Machine-learning estimates, not calculations

Formula & System & Functional & Energy barrier for diffusion (excluding formation) [eV] \\
\hline
Si & Zn(Si) diffusing via V(Si) with charge -1, diamond-cubic & surrogate r2SCAN & 1.26 \\